These calculated values have been blurred a little, so none is exact

Within approximate DFT-HSE06, V_O-mediated N_O diffusion in polar orthorhombic HfO2 (1- charge state) (remark: The program warned of excitonic_instability at the lowest form or on the highest hop, so an electronic state may not be the lowest; At the highest saddle the closed shell isn't the lowest electronic state; If the spin changes on the way, to 2 unpaired electrons, the barrier in HSE06 could be as low as 3.03 eV) is found to have a migration barrier (along [0 0 1]) of 2.9 eV.
Within approximate DFT-HSE06, an Al_Ga-F_N pair in GaN is found to have a transition level above valence band (+2/0) of 3.35 eV.